Estimates from a network trained on simulations (not simulated directly):

Compound	Space group	System	Theory	Ionization potential (IP) [eV]
monoclinic Rb₂Au₂C₂Se₆(100) surface	C2/m, No. 12	from the bulk band edges	ML-HSE06	5.07
YTa3O9	C2/m	(001) surface, from the bulk band edges	ML-r2SCAN	6.17
rhombohedral IrBO₃(11-20) surface	R-3c, No. 167	from the bulk band edges	ML-HSE06	6.99
trigonal BiZn₃₂Ta₁₅O₇₂ (bismuth zinc tantalum oxide)	P3, No. 143	(11-20)-oriented surface, from the bulk band edges	ML-HSE06	7.88